Machine-learning estimates, not calculations

{"compound": "InGaZnO4", "space_group": "P2/m", "system": "Li on Ga's site next to Zr on In's site, an ordered alloy", "method": "ML-HSE06 hybrid DFT", "pairing energy (positive = bound) for (Li(Ga)–Zr(In))′ from Li(Ga)′′ + Zr(In)^• [eV]": 0.81}
{"compound": "ZB InP", "system": "Sn–O defect pair (Sn(In)–O(i))", "method": "estimated HSE06 hybrid DFT", "pairing energy (positive = bound) for neutral defects [eV]": 0.09}